Estimated by a model fitted to DFT

ML-predicted DFT-HSE06 predicts that the Ta(Hf)-Ta(Hf) associate in hafnon (HfO4Si) (remark: shallow levels aren't counted) has a (-1/-2) thermodynamic transition level above the valence band edge of 6.1 eV.
ML-estimated DFT-HSE06 gives the Zr(Hf)-K(i) associate in baddeleyite-type HfO2 (remark: shallow levels aren't counted) a (0/-1) thermodynamic transition level above the valence band edge of 5.48 eV.
surrogate DFT-HSE06 gives P on Ca's site next to Ta on Ca's site in CaF2 (space group Fm-3m) (remark: shallow levels aren't counted) a (0/-2) thermodynamic transition level above the valence band edge of 7.49 eV.
ML-estimated DFT-HSE06 gives the Cl(O)-In(Al) associate in alpha-Al2O3 (space group R-3c) (remark: shallow levels aren't counted) a (+2/+1) thermodynamic transition level above the valence band edge of 0.11 eV.
ML-predicted DFT-HSE06 gives the Mg(Hf)-Zn(Hf) associate in ordered Hf0.5Zr0.5O2 (space group Pc) (ordered arrangement of the alloy atoms) (remark: shallow levels aren't counted) a (-1/-2) thermodynamic transition level above the valence band edge of 1.37 eV.
ML-DFT-HSE06 gives the Si(Ge)-N(i) associate in diamond-cubic Ge (remark: shallow levels aren't counted) a (+1/0) thermodynamic transition level above the valence band edge of 0.28 eV.
ML-DFT-HSE06 predicts that the Li(i)-Li(i) associate in ZB AsGa (remark: shallow levels aren't counted) has a (+2/0) thermodynamic transition level above the valence band edge of 1.26 eV.
ML-DFT-HSE06 predicts that O on N's site next to P on B's site in h-BN (space group P63/mmc) (remark: shallow levels aren't counted) has a (0/-1) thermodynamic transition level above the valence band edge of 3.62 eV.
ML-DFT-HSE06 gives vanadium (V, which isn't a vacancy) on Si's site next to Zn on C's site in 4H-SiC (space group P63mc) (remark: shallow levels aren't counted) a (+1/0) thermodynamic transition level above the valence band edge of 0.73 eV.
surrogate DFT-HSE06 gives interstitial F next to interstitial vanadium (V, which isn't a vacancy) in α-quartz SiO2 (space group P3221) (remark: shallow levels aren't counted) a (-1/-2) thermodynamic transition level above the valence band edge of 7.61 eV.
estimated DFT-HSE06 gives the S(N)-V(Si) associate in sinoite (N2OSi2) (remark: shallow levels aren't counted) a (-2/-3) thermodynamic transition level above the valence band edge of 4.3 eV.
ML-predicted DFT-HSE06 predicts that the Ga(Zr)-In(Zr) associate in monoclinic O2Zr (space group P21/c) (remark: shallow levels aren't counted) has a (+1/0) thermodynamic transition level above the valence band edge of 0.42 eV.
ML-predicted DFT-HSE06 predicts that the F(Te)-In(Cd) associate in zinc-blende CdTe (remark: shallow levels aren't counted) has a (+2/0) thermodynamic transition level above the valence band edge of 1 eV.
surrogate DFT-HSE06 gives the Si(Ce)-W(Ce) associate in fluorite CeO2 (remark: shallow levels aren't counted) a (0/-1) thermodynamic transition level above the valence band edge of 3.39 eV.
estimated DFT-HSE06 predicts that the Lu(Ga)-Cr(i) associate in monoclinic Ga2O3 (remark: shallow levels aren't counted) has a (+1/0) thermodynamic transition level above the valence band edge of 3.73 eV.
estimated DFT-HSE06 predicts that Ge on Ti's site next to interstitial C in rutile TiO2 (space group P42/mnm) (remark: shallow levels aren't counted) has a (+1/0) thermodynamic transition level above the valence band edge of 2.69 eV.